GaN(000-1)/ScSb interface; ML-r2SCAN with HSE06 band edges (remark: this method failed a lab check); electron barrier: 0.30 eV
BiBS₃ (Ama2); ML-r2SCAN+rVV10 (remark: without LO-TO splitting); highest zone-center phonon frequency: 862 cm⁻¹
Mg3Zn4Hg9Te16 (P-1), (101) surface; an ML model of the study of adsorption in HSE06+D4 (starting from r2SCAN+rVV10's structures); adsorption energy of S by HSE06+D4: 0.25 eV
RbLiMgS₂ (I-4m2); ML-B3LYP; static dielectric constant: 7.8